Surrogate-model predictions

monoclinic HfO2, Be on Hf's site next to F on O's site
functional: ML-HSE06
binding energy of the +1 complex: 0.64 eV

SiC [P63mc], Ni_i(+2), 4H
functional: ML-estimated HSE06
activation energy for migration: 2.37 eV